| formula | space group | method | conduction-electron spin splitting [meV] |
|---|---|---|---|
| Ba2Y2O5 | P4/mmm | ML-r2SCAN + spin-orbit coupling | 0.0 |
| GaGeF5 | P1 | ML-r2SCAN + spin-orbit coupling | 2.8 |
| orthorhombic distrontium silicide | Pmn21 | ML-r2SCAN + spin-orbit coupling | 0.0 |
| triclinic Mn13H19ClGeN2 | P-1 | ML-r2SCAN + spin-orbit coupling | 0.0 |
| triclinic Rb3CsSi5B15C4 | P-1 | ML-r2SCAN + spin-orbit coupling | 0.0 |
| trigonal K2SnN6H12 | P-3 | ML-r2SCAN + spin-orbit coupling | 0.0 |
| C12H18Cd3N12Se2S4 | P-1 | ML-r2SCAN + spin-orbit coupling | 0.0 |
| monoclinic Ce2AgK3S6 | C2/m | ML-r2SCAN + spin-orbit coupling | 0.0 |
| monoclinic HfS3O9 | Cc | ML-r2SCAN + spin-orbit coupling | 2.2 |
| monoclinic Sn15H9ClO | P21 | ML-r2SCAN + spin-orbit coupling | 9.5 |
| tetragonal In2Sr3O6 | I4/mmm | ML-r2SCAN + spin-orbit coupling | 0.0 |
| monoclinic Cd2Mg4Ge3Se4S8 | P2 | ML-r2SCAN + spin-orbit coupling | 0.0 |
| monoclinic Zr12CdCa7O32 | Cm | ML-r2SCAN + spin-orbit coupling | 0.0 |
| cubic LiCs2SbBr6 | Fm-3m | ML-r2SCAN + spin-orbit coupling | 0.0 |
| monoclinic AlBaH4I | C2/m | ML-r2SCAN + spin-orbit coupling | 0.0 |
| monoclinic Ca4Ba2K6I9Cl9 | Cm | ML-r2SCAN + spin-orbit coupling | 0.1 |